These calculated values have been blurred a little, so none is exact.

Q: What is the approximate HSE06 binding energy (positive if bound) for Fermi energy at mid-gap for the Si–Mg complex (Si_Ga–Mg_Ga) in wurtzite GaN? A: about 0.9 eV.
System: WSi2N4 on antimonene (remark: this method failed a lab check: barrier for holes); functional: approximate r²SCAN+rVV10 with HSE06 band edges; valence band offset Ev(antimonene) − Ev(WSi2N4): 1.37 eV.
Modelling PtO2(010)/CaPdF6(12-32) with approximate r²SCAN+rVV10 with HSE06 band edges, one finds that the valence band offset Ev(PtO2) − Ev(CaPdF6) is about 2.2 eV.
The approximate r2SCAN interfacial segregation energy relative to bulk In0.5Al0.5As for interfacial As-site O in the In0.5Al0.5As/In0.5Ga0.5As(001) heterostructure (sheet concentration of 1.44×10¹⁴ atoms/cm²) is about 0.0 eV.
Approximate HSE06 (+2/+1) CTL above the VBM for the F–F complex (F_O–F_O) in monoclinic O2Zr (P21/c, No. 14): about 5.5 eV.
Method: approximate r2SCAN; property: (0/-1) CTL above the VBM; structure: the Te–Ga complex (Te_As–Ga_As) in cubic AsGa; value: 0.09 eV.
[approximate HSE06+SOC] The conduction band offset Ec(In0.3125Ga0.6875P) − Ec(Al0.375Ga0.625As) for the AlxGa1−xAs (x = 0.375)/InxGa1−xP (x = 0.3125) interface, strained to GaAs (001) is -0.35 eV.
Q: What is the approximate r2SCAN minimum energy found with respect to the nearest pair for charge -1 and defect–defect distance 4.14 Å for the vacancy–Nb complex (V_Se–Nb_W) in 2H-Se2W (P63/mmc, No. 194)? A: about 0.13 eV.
For the vacancy–N complex (V_O–N_O) in monoclinic O2Zr, we find the approximate HSE06 (+1/0) CTL below the CBM to be 1.51 eV.
If you need the conduction band offset Ec(ZnSe0.0625Te0.9375) − Ec(InP0.8125Sb0.1875) for the InP1−xSbx (x = 0.1875)/ZnSe1−xTex (x = 0.9375) interface, strained to GaSb (110) (remark: this method failed a lab check: barrier for electrons), approximate HSE06+SOC gives 0.83 eV.
Estimated binding energy (positive if bound) for N_O⁻¹ + P_Si⁻¹ ⇌ (N_O–P_Si)⁻² for N on O's site next to P on Si's site in ZrSiO4 (I41/amd) (approximate PBE0): about 0.2 eV.
Within approximate HSE06, the binding energy (positive if bound) for neutral defects for the H–Ge complex (H_i–Ge_Ga) in wurtzite GaN (P63mc, No. 186) comes to 1.39 eV.
At the approximate r²SCAN+rVV10 with HSE06 band edges level, the conduction band offset Ec(PtTeS) − Ec(PtTe2) for monolayer PtTeS stacked on monolayer PtTe2 (remark: unreliable, as it has next to no gap) is -0.71 eV.
The approximate HSE06 prediction for the binding energy (positive if bound) for neutral defects of the B–B complex (B_Si–B_Si) in HfO4Si (I41/amd, No. 141) (remark: the host may rearrange around B_Si–B_Si(0)) is about 0.85 eV.
